Formula; Symmetry; Theory; Remark; Result
amorphous SiO2/HfO2 with an oxide layer of 50% Mg and 50% Pa, at 3.6×10¹⁴ cations/cm²; -; ML-r2SCAN; "a learned potential made the glass; this method failed a lab check; the HfO2 is largely crystalline"; threshold voltage shift ΔV_th -0.19 V
Ni₂ZnSn; Fm-3m; ML-r2SCAN; -; predicted bandgap energy 0.0 eV
interface between tin triphosphide and AlGaAs₂ (001); -; ML-r2SCAN; -; specific interfacial energy 0.6 J/m^2
a-Si₀.₂₄Sb₀.₁₈S₀.₅₈; -; ML-r²SCAN+D3; a learned potential made the glass; predicted bandgap without tail states 2.2 eV